Estimated by a model fitted to DFT

Compound  Space group  Case  Method  Result
zinc-blende GaAs  F-43m  B at a Ga site next to an extra, interstitial Be atom  ML-HSE06  binding energy with the Fermi level at mid-gap 0.14 eV
zinc-blende SiC  -  substitutional S on the Si site next to one P atom in place of a host Si atom  surrogate HSE06  binding energy of the neutral pair 0.35 eV
rutile SnO2  P42/mnm  Ta-on-Sn substitution paired with B substituting for Sn at nearest-neighbour distance  ML-estimated HSE06  energy gain upon B_Sn(0) + Ta_Sn(+1) → B_Sn–Ta_Sn(+1) 0.36 eV
hafnon, HfSiO4  -  La at a site normally held by Hf in the first coordination shell of a single Lu atom replacing Si  estimated HSE06  pair binding energy (La_Hf(-1) + Lu_Si(-1) → La_Hf–Lu_Si(-2)) -0.28 eV
c-Si  -  complex of gallium at a substitutional site and a vanadium interstitial defect  ML-predicted HSE06  E_b (positive = bound) for Fermi energy at the conduction band edge 0.5 eV
monoclinic Ga2O3  -  nearest-neighbour configuration of substitutional Sc on the Ga site and the Ta_Ga substitutional defect  ML-estimated HSE06  pair binding energy (Sc_Ga(0) + Ta_Ga(+1) → Sc_Ga–Ta_Ga(+1)) 0.12 eV
ferroelectric orthorhombic HfO2  -  Cu on Hf's site next to a vacancy of O  ML-estimated HSE06  binding energy with pair and constituents neutral 6.82 eV
zinc-blende SiGe  F-43m  complex of Li substituting for Si and substitutional S on the Si site at nearest-neighbour separation, an ordered alloy  estimated HSE06  energy released by the reaction Li_Si(-2) + S_Si(+1) → Li_Si–S_Si(-1) 1.52 eV
HfZrO4  Pc  W on the Hf site beside a Sr atom occupying a Hf site, an ordered alloy  surrogate HSE06  binding energy (positive if they attract) (Sr_Hf(-2) + W_Hf(+2) → Sr_Hf–W_Hf(0)) 0.94 eV
zinc-blende ZnTe  -  Ta_Zn-W_Zn complex  ML-estimated HSE06  association energy for Ta_Zn(0) + W_Zn(0) → Ta_Zn–W_Zn(0) 0.37 eV
hexagonal La2O3  P-3m1  nearest-neighbor pair of a Ni interstitial and Se replacing an O atom  surrogate HSE06  binding energy (positive if they attract) (Se_O(+2) + Ni_i(+2) → Se_O–Ni_i(+4)) -0.02 eV
θ-Al2O3  -  carbon replacing an oxygen atom next to a vacant aluminum site  ML-estimated HSE06  association energy for C_O(+1) + v_Al(-2) → C_O–v_Al(-1) 4.38 eV
α-quartz GeO2  P3121  Cl on the O sublattice in the first coordination shell of Nb at a site normally held by Ge  ML-HSE06  energy lowering upon pairing, Cl_O(+1) + Nb_Ge(0) → Cl_O–Nb_Ge(+1) 0.45 eV
α-quartz SiO2  -  complex of Li in place of one Si atom and interstitial Na  surrogate HSE06  binding energy (positive if they attract) (between neutral defects) 7.51 eV
anatase TiO2  -  Al_Ti-Ta_Ti complex  estimated HSE06  binding energy (positive if they attract) (Al_Ti(0) + Ta_Ti(+1) → Al_Ti–Ta_Ti(+1)) 0.06 eV
wurtzite ZnO  P63mc  first-neighbour pair formed by a single Fe atom replacing Zn and Li substituting for Zn  ML-HSE06  binding energy (positive if they attract) (between neutral defects) 2.25 eV
diamond (C)  -  zinc replacing a carbon atom next to a sodium atom at an interstitial site  ML-estimated HSE06  binding energy for all-neutral constituents 5.97 eV
CuAu-I ordered InGaAs₂  P4̄m2  defect pair of vanadium in an interstitial position and Sb on the In site, alloy in an ordered configuration  surrogate HSE06 hybrid DFT  pair binding energy ((Sb_In–vanadiumᵢ)²⁺ from Sb_In²⁺ + vanadiumᵢ⁺ + e⁻, energy cost of separating the pair) -0.2 eV
crystalline InGaZnO4, with Ga and Zn ordered in rows  -  substitutional Mg on the In sublattice paired with a H atom at an interstitial site  ML-predicted HSE06  binding energy (attraction positive) for Mg_In(-1) + H_i(+1) → Mg_In–H_i(0) 0.69 eV
bixbyite In2O3  -  Cu_In substitution next to hafnium substituting for indium  ML-HSE06  binding energy (positive if they attract) (between neutral defects) 1.84 eV
cubic CeO2  -  Ni-on-Ce substitution adjacent to one Cr atom in an interstitial position  ML-HSE06  fixed-charge binding energy for Ni_Ce(-1) + Cr_i(+3) → Ni_Ce–Cr_i(+2) 2.24 eV
cubic BN  -  Ti on B's site next to Y on B's site  ML-HSE06  binding energy (positive if they attract) (Ti_B(-1) + Y_B(0) → Ti_B–Y_B(-1)) 0.74 eV
tetragonal SrTiO3  -  Se_O-Si_Sr complex  ML-predicted HSE06  reaction energy gain for Se_O(+2) + Si_Sr(+2) → Se_O–Si_Sr(+4) 0.77 eV
zinc-blende AlAs  -  Al vacancy paired with a N atom at an interstitial site  surrogate HSE06  binding energy (positive if they attract) (v_Al(-1) + N_i(-1) → v_Al–N_i(-2)) 1.23 eV